Machine-learning estimates, not calculations

Compound, Theory, Work of separation W_sep [J/m²]
film of rhombohedral CuAlO2(01-12) on LaLuO3(001), ML-estimated r²SCAN+rVV10, 1.7
P6422 TaSi2(0001) on P63/mmc Er(0001), ML-estimated r²SCAN+rVV10, 3.5